All results below come from a machine-learned surrogate that estimates what the named method would give; none is a calculation or measurement. Some random noise has been added.

For reference, the surrogate HSE06 hybrid DFT interstitial-to-cluster binding energy for C at an interstitial site added to a vacancy with one Bi on neighbouring lattice sites in Si (silicon) (remark: all defects neutral) is about 4.5 eV.
In surrogate HSE06 hybrid DFT, the E_bind (positive if bound) for neutral defects associated with As on Ge's site next to Ca on Ge's site in zinc-blende SiGe (F-43m, an ordered alloy) is 1.5 eV.
Surrogate HSE06 hybrid DFT binding energy of the added interstitial for a single Ag interstitial held at a vacancy with one Be on neighbouring lattice sites in silicon (remark: all defects neutral): 4.54 eV.
Using surrogate HSE06 hybrid DFT, we find that the binding energy (positive if they attract) (between neutral defects) for the (Co_i + Se_Si) complex in Si-I is 1.0 eV.
Evaluating the complex binding energy (neutral defects, positive if bound) for an interstitial Ti atom neighboring an interstitial Cr atom in diamond-cubic Ge (Fd-3m) with surrogate HSE06 hybrid DFT gives about 1.80 eV.
Evaluating the pair binding energy (neutral defects, > 0 is attractive) for Cu on Si's site next to Ti on Si's site in diamond cubic Si (Fd-3m) with surrogate HSE06 hybrid DFT gives 1.65 eV.
This section concerns the Mn–Au complex (Mn<sub>Ge</sub>–Au<sub>Si</sub>) in zinc-blende GeSi (an ordered alloy), whose association energy (neutral defects, positive = bound) in surrogate HSE06 hybrid DFT is 0.64 eV.
The binding energy for neutral defects (energy released on pairing) obtained with surrogate HSE06 hybrid DFT for F on Si's site next to interstitial B in zinc-blende SiGe (F-43m, an ordered alloy) is about 3.9 eV.
With the surrogate HSE06 hybrid DFT functional, the binding energy of the complex (isolated defects minus complex) for neutral pair from neutral constituents for Ni on Si's site next to Y on Si's site in diamond cubic Si (Fd-3m) works out to 2.04 eV.
In the surrogate HSE06 hybrid DFT description of the complex formed by substitutional sulfur on the silicon site and substitutional tungsten on the germanium site (S_Si–W_Ge) in zinc-blende SiGe (compositionally ordered alloy), the association energy (> 0 is attractive) for neutral defects is 2.28 eV.
[surrogate HSE06 hybrid DFT] The E_b (positive if bound) for neutral defects for an Ag interstitial defect adjacent to As substituting for Si (Ag_i–As_Si) in zinc blende SiGe (ordered alloy structure) is 0.23 eV.
Estimated attachment energy (one extra neutral interstitial joining a neutral cluster, positive if bound) for an interstitial Cu atom trapped by the P3V cluster in diamond-cubic germanium (Fd-3m) (surrogate HSE06 hybrid DFT): 3.6 eV.
In the case of the defect in diamond-cubic Ge made by adding a single Mn interstitial to a vacant site bordered by one In in substitutional positions, the neutral-interstitial binding energy from surrogate HSE06 hybrid DFT is about 2.7 eV.
We consider the complex formed by Cd substituting for Ge and Pd substituting for Ge in zinc-blende Si₀.₅Ge₀.₅ (chemically ordered alloy), for which the surrogate HSE06 hybrid DFT E_bind (positive if bound) for neutral pair from neutral constituents is 0.98 eV.
The trap binding energy (last interstitial only, all species neutral, positive if trapped) for Au at an interstitial site bound to a vacancy decorated with four Sb on adjacent substitutional sites in diamond-cubic Ge (Fd3̄m), according to surrogate HSE06 hybrid DFT, is 2.61 eV.
The table lists the surrogate HSE06 hybrid DFT binding energy (positive if they attract) (between neutral defects) for the Fe-Pd pair (Fe(Ge)–Pd(i)) in α-Ge as 1.50 eV.
We consider a substitutional S impurity at the Si site next to a substitutional Pt impurity at the Si site in zinc-blende Si0.5Ge0.5 (an ordered alloy), for which the surrogate HSE06 hybrid DFT binding energy of the complex (neutral defects, > 0 is attractive) is 1.5 eV.
